Q: What does ML-r²SCAN with spin–orbit coupling give for RbMg4(AsO4)3 in #58?
A: The SOC-induced spin-splitting parameter α (conduction band) is 0.0000 eV Å.

Task: estimate the ML-r²SCAN with spin–orbit coupling result for Cs4Na2Cu2AsCl3 in #4.
Answer: SOC-induced spin-splitting parameter α (conduction band) 0.0972 eV Å

Q: What does ML-r²SCAN with spin–orbit coupling give for NaSb2O4(PO4) in #8?
A: The SOC-induced spin-splitting parameter α (conduction band) is 0.0625 eV Å.

Task: estimate the ML-r²SCAN with spin–orbit coupling result for Rb3La2AcTe6 in #12.
Answer: SOC-induced spin-splitting parameter α (conduction band) 0.0000 eV Å

Q: What does ML-r²SCAN with spin–orbit coupling give for In8Se12S3 in #15?
A: The SOC-induced spin-splitting parameter α (conduction band) is 0.0000 eV Å.

Task: estimate the ML-r²SCAN with spin–orbit coupling result for La2HfO5 in I4/m.
Answer: SOC-induced spin-splitting parameter α (conduction band) 0.0000 eV Å

Task: estimate the ML-r²SCAN with spin–orbit coupling result for zinc selenate in #64.
Answer: SOC-induced spin-splitting parameter α (conduction band) 0.0000 eV Å

Task: estimate the ML-r²SCAN with spin–orbit coupling result for H7TaO6 in #146.
Answer: SOC-induced spin-splitting parameter α (conduction band) 0.1930 eV Å

Task: estimate the ML-r²SCAN with spin–orbit coupling result for Cs2AcYTe4 in #10.
Answer: SOC-induced spin-splitting parameter α (conduction band) 0.0000 eV Å

Q: What does ML-r²SCAN with spin–orbit coupling give for Rb2PaUS6 in Fm-3m?
A: The SOC-induced spin-splitting parameter α (conduction band) is 0.0000 eV Å.

Q: What does ML-r²SCAN with spin–orbit coupling give for AgHgSbSe2 in P21/m?
A: The SOC-induced spin-splitting parameter α (conduction band) is 0.0000 eV Å.

Task: estimate the ML-r²SCAN with spin–orbit coupling result for Na2Te4O9 in P-1.
Answer: SOC-induced spin-splitting parameter α (conduction band) 0.0000 eV Å

Q: What does ML-r²SCAN with spin–orbit coupling give for NaRb3Mg2Sn2 in Pm?
A: The SOC-induced spin-splitting parameter α (conduction band) is 0.2156 eV Å.

Task: estimate the ML-r²SCAN with spin–orbit coupling result for Rb5K3(P2S6)2 in #15.
Answer: SOC-induced spin-splitting parameter α (conduction band) 0.0000 eV Å

Q: What does ML-r²SCAN with spin–orbit coupling give for NaSbBr4 in #15?
A: The SOC-induced spin-splitting parameter α (conduction band) is 0.0000 eV Å.

Task: estimate the ML-r²SCAN with spin–orbit coupling result for BaSrNBr in #166.
Answer: SOC-induced spin-splitting parameter α (conduction band) 0.0000 eV Å

Task: estimate the ML-r²SCAN with spin–orbit coupling result for La2TcO5 in #166.
Answer: SOC-induced spin-splitting parameter α (conduction band) 0.0000 eV Å

Q: What does ML-r²SCAN with spin–orbit coupling give for Cs2Zr(IO3)6 in #148?
A: The SOC-induced spin-splitting parameter α (conduction band) is 0.0000 eV Å.

Q: What does ML-r²SCAN with spin–orbit coupling give for Ca3MgSi2O8 in P21/c?
A: The SOC-induced spin-splitting parameter α (conduction band) is 0.0000 eV Å.

Task: estimate the ML-r²SCAN with spin–orbit coupling result for Sr2CaF6 in #71.
Answer: SOC-induced spin-splitting parameter α (conduction band) 0.0000 eV Å

Q: What does ML-r²SCAN with spin–orbit coupling give for Ra2AuInO4 in #123?
A: The SOC-induced spin-splitting parameter α (conduction band) is 0.0000 eV Å.

Task: estimate the ML-r²SCAN with spin–orbit coupling result for SrPPo3 in #14.
Answer: SOC-induced spin-splitting parameter α (conduction band) 0.0000 eV Å

Task: estimate the ML-r²SCAN with spin–orbit coupling result for C4H7Al3FN2O12Nb3 in #2.
Answer: SOC-induced spin-splitting parameter α (conduction band) 0.0000 eV Å

Task: estimate the ML-r²SCAN with spin–orbit coupling result for In6CrO12 in #148.
Answer: SOC-induced spin-splitting parameter α (conduction band) 0.0000 eV Å